Estimated by a model fitted to DFT

P4/mbm Mo3B2(201) on Pm-3m MgPd(110)
functional: ML-r2SCAN+rVV10
work of separation per unit area: 3.4 J m⁻²

Ga2AsP(100) (P-4m2) [zincblende (110)]/Sr2B2O5(001) (P21/c) stack
functional: ML-r2SCAN+rVV10
work of separation per unit area: 1.2 J m⁻²

P-6m2 MoP(10-11) on I41md NbP(001)
functional: ML-r2SCAN+rVV10
work of separation per unit area: 4.3 J m⁻²

Cr2AlC(0001) (P63/mmc)/Re(10-11) (P63/mmc) stack
functional: ML-r2SCAN+rVV10
work of separation per unit area: 6.4 J m⁻²

TaSi2(0001) (P6422)/YCu5(0001) (P6/mmm) stack
functional: ML-r2SCAN+rVV10
work of separation per unit area: 4.3 J m⁻²

Fm-3m PaN(111) on Fm-3m Au(111)
functional: ML-r2SCAN+rVV10
work of separation per unit area: 3.6 J m⁻²

SrSn(010) (Cmcm)/AlTi4N3(0001) (P63/mmc) stack
functional: ML-r2SCAN+rVV10
work of separation per unit area: 1.8 J m⁻²

Te(10-10) (P3121)/NbO2(100) (I41/a) stack
functional: ML-r2SCAN+rVV10
work of separation per unit area: 0.5 J m⁻²

ScSi(001) (Cmcm)/LaNi2(111) (Fd-3m) stack
functional: ML-r2SCAN+rVV10
work of separation per unit area: 2.1 J m⁻²

Ta2Ni(110) (I4/mcm)/BAs(110) (F-43m) stack
functional: ML-r2SCAN+rVV10
remark: this method failed a lab check: work of separation
work of separation per unit area: 3.7 J m⁻²

I222 Ag2BaSnS4(010) on R-3m TlBiS2(0001)
functional: ML-r2SCAN+rVV10
work of separation per unit area: 0.3 J m⁻²

P63/mmc PtSb(10-10) on P-3m1 Ni2In3(01-11)
functional: ML-r2SCAN+rVV10
work of separation per unit area: 1.6 J m⁻²